Surrogate-model predictions

| formula | theory | work of interfacial separation [J/m²] |
|---|---|---|
| Nb(110) (Im-3m) on top of Ta₃B₂(100) (P4/mbm) | surrogate r2SCAN+rVV10 | 5.12 |